Estimates, from a fitted model

Table. ML-estimated Debye temperature [K].
MgSi is 515
AgSn4 is 161
Pb1.5Bi0.5Pd is 157
Ca2MgAg3 is 214
Ni2PSi is 405
Cu0.35Pd0.65 is 292
Si2AgP3 is 397
Na2N3B is 410